The numbers that follow are not calculations or measurements: all are machine-learned estimates of what the specified method would give. Some random noise has been added.

The value we adopt for the surrogate HSE06 pairwise binding energy of an interstitial Pt atom with the F-on-C substitution as its nearest neighbour in C (Fd-3m) (remark: all defects neutral) is 7.98 eV.
For Os(0001) on YF3(001) (β-YF3 structure) with 1.3e15 atoms/cm² of S between them (remark: not checked against measurements), the separation energy per unit area (after relaxation, impurity kept on the side that minimizes the energy) at the surrogate r2SCAN level of theory is 0.2 J/m2.
The value we adopt for the surrogate HSE06 association energy (energy released on pairing, with all species neutral) of H at an interstitial site paired with As occupying one Ga site at nearest-neighbour distance in Ga2O3 is 1.19 eV.
The table lists the surrogate HSE06 binding energy (neutral pair relative to its separate neutral parts, positive if bound) for the nearest-neighbour pair of the Ni_i defect and an interstitial Ni atom in θ-Al2O3 as 1.06 eV.
Density functional theory with surrogate r2SCAN+rVV10 puts the relaxed work of separation (cost per unit area of detaching the film, with the impurity on the more favourable face) for Pt(001) on α-cristobalite-type SiO2(111) with S impurities at 3.8e14 cm⁻² where the two meet (remark: this method failed a lab check: a work of adhesion's change between two substrates) at 0.7 J/m2.
The table lists the surrogate r2SCAN+rVV10 film-substrate work of separation (including relaxation, with the impurity remaining on the surface where it is more stable) for the Os(0001)-on-Fe2P-type Pd2Si(11-21) interface carrying 13.2 atoms of H per square nanometre (remark: this method has passed no lab check, and failed one on pairs that react) as 2.07 J/m2.
For the binding energy (separated minus paired, all defects neutral) for wurtzite BeO with Mg occupying one Be site sitting right next to Cu substituting for Be, the surrogate HSE06 value is 0.9 eV.
The short answer is that the surrogate r2SCAN+rVV10 work of separation after relaxation for an interface holding an amount of S equivalent to 1/3 ML between Re(0001) and rock salt-type TiC(110) (remark: this method has passed no lab check, and failed one on pairs that react) is about 2.3 J/m².
The predicted defect-pair binding energy (all species neutral, positive for attraction) for F at a site normally held by Te in the first coordination shell of interstitial Ru in ZnTe, using surrogate HSE06, is about 1.2 eV.
Within the surrogate HSE06 approximation, the neutral-state binding energy for a complex of Au substituting for Ga and Li on the Ga sublattice at nearest-neighbour separation in Ga2O3 takes the value 1.38 eV.
Entry for the B_Si substitutional defect sitting between the Ti3Cu4 film and the Si(110) surface (remark: an idealized interface): surrogate r2SCAN energy of segregation (dopant at the optimal interface site minus dopant in the semiconductor) = -1.52 eV.
Here the total binding energy for the N2C2V complex in Si (Fd-3m) (remark: all defects neutral) is given by surrogate HSE06 as 6.4 eV.
